Machine-learning estimates, not calculations

{"formula": "rutile GeO2", "case": "1NN complex of the H interstitial with the Cd_Ge substitutional defect", "xc": "ML-estimated HSE06", "remark": "shallow levels aren't counted", "+1/0 charge-state transition energy above the VBM [eV]": 0.46}
{"formula": "sphalerite (ZnS)", "case": "substitutional C on the S site as a nearest neighbour of a single Na atom replacing Zn", "xc": "ML-predicted HSE06", "remark": "shallow levels aren't counted", "(+2/+1) level measured from the valence band maximum [eV]": 0.06}
{"formula": "baddeleyite (ZrO2)", "case": "O substituting for Zr next to Sr at a Zr site", "xc": "surrogate HSE06", "remark": "shallow levels aren't counted", "-4/-5 level relative to the VBM [eV]": 4.66}
{"formula": "bulk 2H-MoS2", "case": "Li_Mo-N_i complex", "xc": "ML-estimated HSE06", "remark": "shallow levels aren't counted", "+1/0 level relative to the VBM [eV]": 0.01}
{"formula": "bixbyite Y2O3", "case": "1NN complex of Mo occupying one Y site with the V_O defect", "xc": "estimated HSE06", "remark": "shallow levels aren't counted", "transition level above valence band (+5/+4) [eV]": 1.15}
{"formula": "diamond cubic Si", "case": "single Sn atom replacing Si next to one Ag atom in place of a host Si atom", "xc": "ML-HSE06", "remark": "shallow levels aren't counted", "+1/0 level relative to the VBM [eV]": 0.2}
{"formula": "α-Al2O3", "case": "Be_Al-Ca_Al complex", "xc": "ML-predicted HSE06", "remark": "shallow levels aren't counted", "transition level above valence band (0/-1) [eV]": 1.47}
{"formula": "monoclinic HfO2", "sg": "P21/c", "case": "As at a site normally held by Hf with the Ta-on-Hf substitution as its nearest neighbour", "xc": "estimated HSE06", "remark": "shallow levels aren't counted", "position of the -3/-4 level above the VBM [eV]": 5.65}
{"formula": "alpha-quartz SiO2", "sg": "P3221", "case": "nearest-neighbour configuration of C at a site normally held by O and Nb occupying one Si site", "xc": "ML-HSE06", "remark": "shallow levels aren't counted", "(-1/-2) level measured from the valence band maximum [eV]": 7.13}
{"formula": "hexagonal La2O3", "case": "complex of substitutional In on the La site and an extra Cr atom between lattice sites at nearest-neighbour separation", "xc": "surrogate HSE06", "remark": "shallow levels aren't counted", "ε(+2/+1) − E_V [eV]": 2.91}
{"formula": "bulk hexagonal BN", "case": "substitutional Na on the B site paired with a single Si atom replacing B at nearest-neighbour distance", "xc": "ML-HSE06", "remark": "shallow levels aren't counted", "transition level above valence band (-1/-2) [eV]": 4.97}
{"formula": "wurtzite GaN", "case": "In on Ga's site next to Mo on Ga's site", "xc": "ML-estimated HSE06", "remark": "shallow levels aren't counted", "(+2/+1) level measured from the valence band maximum [eV]": 1.54}
{"formula": "β-Si3N4", "sg": "P63/m", "case": "complex of Mn at a site normally held by Si and Cd substituting for Si at nearest-neighbour separation", "xc": "estimated HSE06", "remark": "shallow levels aren't counted", "E(-1/-2) − E_VBM [eV]": 2.49}
{"formula": "wurtzite AlN", "case": "Ti_Al-Be_i pair", "xc": "estimated HSE06", "remark": "shallow levels aren't counted", "transition level above valence band (0/-1) [eV]": 4.93}
{"formula": "HfZrO4", "sg": "Pc", "case": "vacant O site beside substitutional W on the Hf sublattice, an ordered alloy", "xc": "ML-estimated HSE06", "remark": "shallow levels aren't counted", "0/-1 ionization level above the VBM [eV]": 4.44}
{"formula": "cubic CeO2", "case": "Cd substituting for Ce as a nearest neighbour of an extra Cr atom between lattice sites", "xc": "estimated HSE06", "remark": "shallow levels aren't counted", "ε(+1/0) above the valence band maximum [eV]": 2.33}
{"formula": "zircon, ZrSiO4", "case": "Ba occupying one Si site directly beside one Mg atom in place of a host Zr atom", "xc": "ML-HSE06", "remark": "shallow levels aren't counted", "(+1/0) level measured from the valence band maximum [eV]": 1.06}
{"formula": "4H-SiC", "case": "Y substituting for Si and the B_C substitutional defect side by side", "xc": "surrogate HSE06", "remark": "shallow levels aren't counted", "ε(-1/-2) above the valence band maximum [eV]": 2.43}
{"formula": "crystalline InGaZnO4, with Ga and Zn ordered in rows", "case": "Cd on In's site next to W on In's site", "xc": "ML-predicted HSE06", "remark": "shallow levels aren't counted", "+2/+1 level, VBM-referenced [eV]": 2.39}
{"formula": "wurtzite ZnO", "case": "one Cr atom in an interstitial position paired with C substituting for Zn at nearest-neighbour distance", "xc": "surrogate HSE06", "remark": "shallow levels aren't counted", "(+5/+4) level measured from the valence band maximum [eV]": 0.01}
{"formula": "monoclinic Ga2O3", "case": "Cr_i defect with one S atom in place of a host O atom as its nearest neighbour", "xc": "surrogate HSE06", "remark": "shallow levels aren't counted", "+4/+3 thermodynamic level (from VBM) [eV]": 1.02}
{"formula": "Si2N2O", "sg": "Cmc21", "case": "extra K atom between lattice sites adjacent to Na at an interstitial site", "xc": "ML-predicted HSE06", "remark": "shallow levels aren't counted", "position of the 0/-2 level above the VBM [eV]": 6.35}
{"formula": "zinc-blende InP", "sg": "F-43m", "case": "single Ge atom replacing In in the first coordination shell of a single O atom replacing P", "xc": "ML-estimated HSE06", "remark": "shallow levels aren't counted", "+2/+1 level relative to the VBM [eV]": 0.68}
{"formula": "rutile SnO2", "case": "H at an interstitial site and Te on the O sublattice side by side", "xc": "ML-estimated HSE06", "remark": "shallow levels aren't counted", "energy of the +5/+3 transition above the valence band top [eV]": 0.36}